# Machine-learning estimates

ML-r2SCAN run on triclinic Al₁₂ZnIn₂Cu₇Ni₁₄ [P1̄] finished: ωp = 4.3 eV
ML-r2SCAN+rVV10 run on AuZr4Te8 [F-43m] finished: ωp = 2.1 eV
ML-r2SCAN run on ZrPt5Al [P-31m] finished: ωp = 3.8 eV
ML-r2SCAN run on orthorhombic MgAg₃Sb₂ [Cmmm] finished: ωp = 4.8 eV
ML-r2SCAN run on tetragonal Fe₈Ge₂BC [P4̄m2] finished: ωp = 3.0 eV
ML-r2SCAN run on La3Au4Ge2Si2 [Immm] finished: ωp = 2.9 eV
ML-r2SCAN run on monoclinic TiRuC [P2₁/m] finished: ωp = 4.1 eV
ML-r2SCAN+rVV10 run on trigonal ordered HgTe₀.₈S₀.₂ [P3m1] finished: ωp = 0.3 eV
ML-r2SCAN run on hexagonal ZnGaAl₂ [P6₃/mmc] finished: ωp = 9.8 eV
ML-r2SCAN run on monoclinic Ag₃CoF₈ [C2] finished: ωp = 0.7 eV
ML-r2SCAN run on monoclinic Sc₆CSe₃S₂ [C2/m] finished: ωp = 3.2 eV
ML-r2SCAN+rVV10 run on triclinic Ti₄V₄Te₁₀WS₆ [P1] finished: ωp = 0.7 eV